Values estimated by a neural network for known or invented materials

Compound, Space group, Case, Functional, Result
cesium thulium magnesium sulfide (CsTmMgS3), P21/c, -, ML-r2SCAN+rVV10, direction-averaged phonon thermal conductivity of the isotopically pure crystal at room temperature from the Boltzmann transport equation with r2SCAN 1.83 W/mK
SrAlB3O7, Cmme, at T = 300 K, ML-r2SCAN, monoisotopic lattice thermal conductivity 13.4 W/mK
Mg2Ta2SnSi6O18(OH)2·2H2O, P21/c, -, ML-r2SCAN, direction-averaged phonon thermal conductivity of the isotopically pure crystal at room temperature from the Boltzmann transport equation with r2SCAN 2.50 W/mK
Zn8Cd8TeS15, Cm, at T = 300 K, ML-r2SCAN+rVV10, monoisotopic lattice thermal conductivity 5.4 W/mK